Calculated results with some random noise added

formula; space group; case; functional; remark; result
bixbyite In2O3; -; substitutional F on the O sublattice diffusing with a O vacancy [+3]; approximate r2SCAN; The guest and the vacancy have formal charges of one sign, so they may repel, and be kept together only by the definition; long-range migration barrier (in all three dimensions) 0.72 eV
Sc2O3; Ia-3; interstitial S diffusion, bixbyite, charge +2; approximate HSE06; -; migration energy (in all three dimensions) 1.09 eV
monoclinic ZrO2; -; Ni in interstitial configuration, q = +2; approximate r2SCAN; "At the highest saddle the closed shell isn't the lowest electronic state; If the spin changes on the way, to 2 unpaired electrons, the barrier in r2SCAN could be as low as 3.06 eV; If the spin changes on the way, to 2 unpaired electrons, the barrier in HSE06 could be as low as 2.79 eV"; migration barrier (within the (1 0 0) plane) 3.96 eV
zinc-blende GaP; -; Au on interstitial sites carrying total charge -1; approximate r2SCAN; -; long-range migration barrier (in all three dimensions) 0.23 eV
Al2O3; C2/m; -2 state of Hf on the Al site paired with a Al vacancy, θ-phase; approximate HSE06; -; migration barrier (along [0 1 0]) 2.48 eV
YOF; R-3m; Br atom at an interstitial site in charge state +1, rhombohedral; approximate HSE06; -; migration barrier (in all three dimensions) 2.31 eV
monoclinic HfO2; -; interstitial Be atom [+2]; approximate r2SCAN; -; migration barrier (along [0 0 1]) 1.23 eV
fcc Ag; -; Cu_Ag-V_Ag pair; approximate r2SCAN; -; long-range migration barrier (in all three dimensions) 0.47 eV
rhombohedral LaAlO3; -; +3 state of B on interstitial sites; approximate r2SCAN; -; migration enthalpy (within the (0 0 1) plane) 1.73 eV
anatase TiO2; -; interstitial Hf atoms with charge +4; approximate r2SCAN; -; long-range migration barrier (in all three dimensions) 2.02 eV
ZnS; F-43m; Zn-site Ni with an adjacent Zn vacancy with charge -2, zinc-blende, unpaired electrons: 2; approximate r2SCAN; -; energy barrier for diffusion (excluding formation) (in all three dimensions) 1.07 eV
InP; F-43m; P-site N with an adjacent P vacancy, q = +1, zinc-blende; approximate HSE06; -; kinetic barrier to long-range diffusion (in all three dimensions) 2.8 eV
Ti; P63/mmc; aluminum migration by the vacancy mechanism, hcp, on Ti's site, paired with a vacancy of Ti; approximate r2SCAN; -; migration barrier (within the (0 0 1) plane) 1.08 eV
Au; Fm-3m; Pd_Au–V_Au pair, fcc; approximate r2SCAN; -; migration barrier (in all three dimensions) 0.61 eV
zinc-blende CdTe; -; C(i) [0], unpaired electrons: 2; approximate r2SCAN; "If the spin changes on the way, to 0 unpaired electrons, the barrier in r2SCAN could be as low as 0.78 eV; If the spin changes on the way, to 0 unpaired electrons, the barrier in HSE06 could be as low as 0.80 eV"; kinetic barrier to long-range diffusion (in all three dimensions) 0.56 eV
fluorite-type NiSi2; -; substitutional Ga on the Ni sublattice diffusing with a Ni vacancy; approximate r2SCAN; "In r2SCAN the search met a form with two or more host atoms on other elements' sites, 3.3 eV under the path's top; The r2SCAN search in 96 sites also met a path whose top is at only about 3.0 eV"; hopping barrier for long-range diffusion (in all three dimensions) 3.55 eV